These calculated values have been blurred a little, so none is exact.

System: N on O's site next to Y on Zr's site in ZrSiO4 (I41/amd); functional: approximate r²SCAN; lowest energy found relative to the nearest pair (charge -2, 4.25 Å apart): about -0.28 eV.
The predicted lowest energy found relative to the nearest pair (charge -2, 4.27 Å apart) for C on O's site next to Ti on Zr's site in monoclinic ZrO2 (P21/c), using approximate r²SCAN, is about 0.39 eV.
At the approximate r²SCAN level, the lowest energy found relative to the nearest pair (charge +2, 3.61 Å apart) for a pair made of germanium at the silicon position and oxygen at the carbon position (GeSi–OC) in 4H-SiC (P63mc, No. 186) is about 0.30 eV.
Next is Hf on Si's site next to O on N's site in beta-Si3N4 (P63/m), where approximate r²SCAN puts the lowest energy found relative to the nearest pair (charge +1, 3.38 Å apart) at 1.04 eV.
If you need the lowest energy found relative to the nearest pair (charge +2, 4.6 Å apart) for a pair made of phosphorus at the germanium position and antimony at the silicon position (PGe–SbSi) in zinc-blende SiGe (an ordered alloy) (remark: P_Ge–Sb_Si(+2) can rearrange into a lower defect), approximate r²SCAN gives about -0.4 eV.
System: F on O's site next to Ga on Hf's site in HfZrO4 (Pc, an ordered alloy); functional: approximate r²SCAN; lowest energy found relative to the nearest pair (charge 0, 4.81 Å apart): 0.1 eV.
Q: What is the approximate r²SCAN lowest energy found relative to the nearest pair (charge 0, 3.73 Å apart) for a pair made of phosphorus at the nitrogen position and scandium at the gallium position (PN–ScGa) in wurtzite GaN (P63mc, No. 186)? A: about -0.38 eV.
The approximate r²SCAN number for the lowest energy found relative to the nearest pair (charge -3, 4.4 Å apart) of C on O's site next to Sc on Zr's site in monoclinic ZrO2 (P21/c) is about -0.3 eV.
Density functional theory with approximate r²SCAN puts the lowest energy found relative to the nearest pair (charge +3, 4.41 Å apart) for a pair made of antimony at the germanium position and a vacant oxygen site (SbGe–VO) in argutite (GeO2) at about -1.1 eV.
The short answer is that the approximate r²SCAN lowest energy found relative to the nearest pair (charge -2, 4.61 Å apart) for Nb on Mo's site next to P on S's site in 2H-MoS2 (P63/mmc) is about -0.4 eV.
[approximate r²SCAN] The lowest energy found relative to the nearest pair (charge +1, 4.36 Å apart) for a pair made of a carbon-on-silicon antisite and vanadium at the silicon position in 4H-SiC is -0.08 eV.
For a pair made of carbon at the oxygen position and yttrium at the hafnium position (CO–YHf) in baddeleyite-type HfO2, the lowest energy found relative to the nearest pair (charge -3, 3.84 Å apart) at the approximate r²SCAN level of theory is about -0.63 eV.
The short answer is that the approximate r²SCAN lowest energy found relative to the nearest pair (charge 0, 5.68 Å apart) for a pair made of an indium substitutional and a phosphorus substitutional (InGe–PGe) in diamond-cubic Ge is about 0.53 eV.
For a pair made of silver at the cadmium position and arsenic at the tellurium position (AgCd–AsTe) in zinc-blende CdTe, we find the approximate r²SCAN lowest energy found relative to the nearest pair (charge -2, 5.44 Å apart) to be -0.1 eV.
